Surrogate-model predictions (not first-principles results):

In<sub>x</sub>Al<sub>1−x</sub>P (x = 0.8125)/Al<sub>0.625</sub>Ga<sub>0.375</sub>As<sub>0.1875</sub>Sb<sub>0.8125</sub> interface, strained to InAs (001) by ML-HSE06+SOC (remark: this method failed a lab check) -> CBO (Al<sub>0.625</sub>Ga<sub>0.375</sub>As<sub>0.1875</sub>Sb<sub>0.8125</sub> relative to In<sub>0.8125</sub>Al<sub>0.1875</sub>P) 0.69 eV
In<sub>0.8125</sub>Ga<sub>0.1875</sub>As<sub>0.6875</sub>P<sub>0.3125</sub>/Al<sub>0.0625</sub>Ga<sub>0.9375</sub>As<sub>0.625</sub>Sb<sub>0.375</sub> interface, strained to GaAs (001) by ML-HSE06+SOC (remark: this method failed a lab check) -> CBO (Al<sub>0.0625</sub>Ga<sub>0.9375</sub>As<sub>0.625</sub>Sb<sub>0.375</sub> relative to In<sub>0.8125</sub>Ga<sub>0.1875</sub>As<sub>0.6875</sub>P<sub>0.3125</sub>) 0.57 eV
Cd<sub>0.25</sub>Mg<sub>0.75</sub>S<sub>0.375</sub>Se<sub>0.3125</sub>Te<sub>0.3125</sub>/AlSb interface, strained to GaSb (110) by ML-HSE06+SOC (remark: this method failed a lab check) -> CBO (AlSb relative to Cd<sub>0.25</sub>Mg<sub>0.75</sub>S<sub>0.375</sub>Se<sub>0.3125</sub>Te<sub>0.3125</sub>) 0.64 eV
Hg0.5625Mg0.4375S0.5625Te0.4375/Hg0.5Zn0.5S0.9375Se0.0625 on Si0.5Ge0.5(001) by ML-HSE06+SOC (remark: this method failed a lab check) -> CBO (Hg<sub>0.5</sub>Zn<sub>0.5</sub>S<sub>0.9375</sub>Se<sub>0.0625</sub> relative to Hg<sub>0.5625</sub>Mg<sub>0.4375</sub>S<sub>0.5625</sub>Te<sub>0.4375</sub>) -0.21 eV
GaAs/In<sub>0.375</sub>Al<sub>0.3125</sub>Ga<sub>0.3125</sub>As interface, strained to GaAs (110) by ML-HSE06+SOC (remark: this method failed a lab check) -> CBO (In<sub>0.375</sub>Al<sub>0.3125</sub>Ga<sub>0.3125</sub>As relative to GaAs) 0.02 eV
In<sub>0.25</sub>Ga<sub>0.75</sub>As<sub>0.25</sub>Sb<sub>0.75</sub>/MgSe interface, strained to ZnTe (001) by ML-HSE06+SOC (remark: this method failed a lab check) -> CBO (MgSe relative to In<sub>0.25</sub>Ga<sub>0.75</sub>As<sub>0.25</sub>Sb<sub>0.75</sub>) 0.67 eV
In<sub>x</sub>Ga<sub>1−x</sub>As (x = 0.9375)/GaAs<sub>1−x</sub>Sb<sub>x</sub> (x = 0.9375) interface, strained to GaAs (001) by ML-HSE06+SOC (remark: this method failed a lab check) -> CBO (GaAs<sub>0.0625</sub>Sb<sub>0.9375</sub> relative to In<sub>0.9375</sub>Ga<sub>0.0625</sub>As) 0.77 eV
Si/GaAs interface, strained to Si<sub>0.5</sub>Ge<sub>0.5</sub> (001) by ML-HSE06+SOC (remark: this method failed a lab check) -> CBO (GaAs relative to Si) 0.60 eV